formula; space group; case; functional; remark; result
film of Ba3In on a-SiO2; -; -; ML-DFT (r2SCAN); "a learned potential made the glass; this method failed a lab check"; gate electrode EWF 2.79 eV
GaTa3N6 (10-1) surface; P21/m, no. 11; from the bulk band edges; ML-hybrid DFT (HSE06); -; ionization potential (IP) 6.02 eV
AlAs0.0625Sb0.9375/In0.375Al0.625Sb on AlSb(001); -; -; ML-HSE06 + SOC; this method failed a lab check; valence band offset Ev(AlAs0.0625Sb0.9375) − Ev(In0.375Al0.625Sb) -0.28 eV
amorphous Mg–As–Te (16 at.% Mg, 39 at.% As and 45 at.% Te); -; -; ML-r²SCAN with HSE06's shift; "a learned potential made the glass; this method failed a lab check"; estimated Eg (Tauc) 0.99 eV
amorphous Mg–P–N (21 at.% Mg, 52 at.% P and 27 at.% N, 2.530 g/cm3); -; -; ML-r²SCAN+rVV10; a learned potential made the glass; elastic modulus (E) 126 GPa
BiNb2Te3; P-3m1, no. 164; neutral tellurium vacancy (V(Te)), Te-rich conditions; ML-r²SCAN+rVV10; -; formation energy E_f 2.80 eV
BiBP6Se6S6 (301) surface; P21/m, no. 11; -; ML-r²SCAN+rVV10; -; surface energy 0.21 J/m²
amorphous Sb89Y11 oxide; -; -; ML-DFT (r2SCAN); a learned potential made the glass; energy of formation -1.93 eV per atom
Fr2PCl5; I4mm, no. 107; -; ML-r²SCAN+rVV10; -; effective mass of holes 2.71 m_e
AlP(001)/VIr3 interface; -; -; ML-DFT (r2SCAN); -; areal energy density of the interface 0.99 J/m²
MgBeS2; Cm; (010) surface, from the bulk band edges; ML-hybrid DFT (HSE06); -; ionization potential (IP) 6.80 eV
Sc4Hf2TaAlOs8; P4/mmm, no. 123; -; ML-DFT (r2SCAN); -; intrinsic resistivity at 300 K 4.9 micro-ohm cm
CsErSiS4; P212121, no. 19; -; ML-r²SCAN and r²SCAN+rVV10; -; static k value 8.8
TlCaTeI; R3m, no. 160; -; ML-r²SCAN and r²SCAN+rVV10; -; optical permittivity ε_opt 5.77
Nb4NiBi2; I4/mcm, no. 140; -; ML-DFT (r2SCAN); -; shear modulus μ 59 GPa
Ba2Cu3O6; P2/m, no. 10; absolute temperature 300 K; ML-DFT (r2SCAN); -; kL (no isotope scattering) 3.9 W/m-K